Calculated results with some random noise added

Formula, Symmetry, Case, Method, Energy of the +1/0 transition below the conduction band bottom [eV]
h-BN, P63/mmc, C_N substitutional defect directly beside B at a site normally held by N, approximate HSE06, 3.41